Rough figures, taken from calculations and perturbed at random

crystal  symmetry  system  theory  remark  result
ferroelectric orthorhombic HfO2  -  Si_Hf-Zr_Hf pair  approximate HSE06  -  +1/0 level relative to the VBM 0.9 eV
monoclinic ZrO2  P21/c  Nb substituting for Zr beside Ca on the Zr site  approximate HSE06  the host may rearrange around Ca_Zr–Nb_Zr(+1)  ε(+1/-1) − E_V 1.2 eV
β-Ga2O3  -  Mg_Ga substitution next to Zn on the Ga site  approximate HSE06  -  -1/-2 level relative to the VBM 1.69 eV
rhombohedral LaAlO3  -  vacant La site with N substituting for O as its nearest neighbour  approximate HSE06  -  thermodynamic +1/-3 level above the valence band 2.16 eV
hafnon, HfSiO4  -  first-neighbour pair formed by the O vacancy and La substituting for Hf  approximate HSE06  -  thermodynamic -2/-3 level above the valence band 7.35 eV
orthorhombic Si2N2O  -  phosphorus substituting for silicon beside boron in place of one silicon atom  approximate HSE06  -  (+1/0) level measured from the valence band maximum 0.04 eV
cubic Y2O3  Ia-3  F on O's site next to a vacancy of O  approximate HSE06  at or just beyond a band edge in HSE06  transition level above valence band (-2/-3) 6.58 eV
4H-SiC  -  Ti at a site normally held by Si with the Cl_C substitutional defect as its nearest neighbour  approximate HSE06  -  ε(+1/0) − E_V 2.81 eV
wurtzite GaN  -  Ca on Ga's site next to Mg on Ga's site  approximate HSE06  the host may rearrange around Ca_Ga–Mg_Ga(+1)  transition level above valence band (+1/0) 0.78 eV
HfZrO4  Pc  first-neighbour pair formed by a vacant Hf site and Ta occupying one Hf site, an ordered alloy  approximate HSE06  -  ε(-1/-3) − E_V 1.5 eV
α-Al2O3  R-3c  substitutional Hf on the Al site with H at an interstitial site as its nearest neighbour  approximate HSE06  -  0/-1 ionization level above the VBM 6.98 eV
wurtzite AlN  -  Ca on Al's site next to a vacancy of Al  approximate HSE06  the host may rearrange around Ca_Al–v_Al(0); the host may rearrange around Ca_Al–v_Al(-1); Ca_Al–v_Al can rearrange into a lower defect  transition level above valence band (0/-1) 2.83 eV
low quartz (SiO2)  -  C-on-Si substitution paired with one F atom in an interstitial position at nearest-neighbour distance  approximate HSE06  C_Si–F_i(+1) can rearrange into a lower defect; C_Si–F_i(0) can rearrange into a lower defect; C_Si–F_i can rearrange into a lower defect  energy of the +1/0 transition above the valence band top 1.76 eV
wurtzite ZnO  -  nearest-neighbor pair of S replacing an O atom and Ag on the Zn site  approximate HSE06  Ag_Zn–S_O(+5) can rearrange into a lower defect; Ag_Zn–S_O(+5) has rearranged away from the named sites; the host may rearrange around Ag_Zn–S_O(+5); Ag_Zn–S_O(+5) may not be converged  transition level above valence band (+5/+3) 0.62 eV
β-Si3N4  -  Al on Si's site next to a vacancy of N  approximate HSE06  -  thermodynamic -1/-2 level above the valence band 4.12 eV
cubic CaF2  -  vacancy of Ca next to interstitial F  approximate HSE06  the host may rearrange around v_Ca–F_i(+1)  ε(+1/0) referenced to the valence band edge 1.03 eV
InGaZnO4  P2/m  vacancy of O next to a vacancy of O, an ordered alloy  approximate HSE06  v_O–v_O(+4) may not be converged  E(+4/+2) − E_VBM 1.74 eV
diamond  -  B on C's site next to S on C's site  approximate HSE06  -  energy of the 0/-1 transition above the valence band top 4.93 eV
zinc-blende InP  -  C on P's site next to a vacancy of In  approximate HSE06  C_P–v_In(+3) can rearrange into a lower defect; C_P–v_In(+1) can rearrange into a lower defect; C_P–v_In can rearrange into a lower defect  ε(+3/+1) referenced to the valence band edge 0.45 eV
hexagonal La2O3  -  first-neighbour pair formed by Al occupying one La site and Y on the La sublattice  approximate HSE06  -  0/-1 level, VBM-referenced 5.61 eV
cubic AlAs  -  O_As substitution next to substitutional Te on the As sublattice  approximate HSE06  the host may rearrange around O_As–Te_As(0)  ε(+2/0) above the valence band maximum 0.7 eV
diamond-cubic Ge  Fd-3m  Sb_Ge substitution beside As on the Ge site  approximate HSE06  -  location of ε(+2/0) above the valence band edge 0.5 eV
zinc-blende GaAs  F-43m  nearest-neighbour pair of a single H interstitial and O occupying one As site  approximate HSE06  -  thermodynamic +2/0 level above the valence band 0.38 eV
rock-salt MgO  -  sodium on the magnesium site  approximate HSE06  -  position of the 0/-1 level above the VBM -0.33 eV
zinc-blende CdTe  -  In on Cd's site next to a vacancy of Te  approximate HSE06  -  ε(+3/+1) − E_V 0.03 eV